Estimates, from a fitted model

# ML-estimated fundamental band gap [eV]; ML-estimated highest phonon frequency [cm^-1]; ML-estimated Young modulus [GPa]; ML-estimated characteristic Debye temperature [K]
NdCd3P3, 0.8 292 85 271
HoMn4Co2HSe17, 1.1 445 59 228
VAsOs, 0.64 283 175 301
Ba2ScF7, 8.8 505 77 323
CuIn0.8Al0.2S2, 1.7 424 73 287
NaAl(GeSe3)2, 2.5 400 36.5 203
Ba1.724H2.447Cl0.95Br0.05, 3.2 928 47.6 243
HgAg2SiSe4, 1.5 437 39.1 168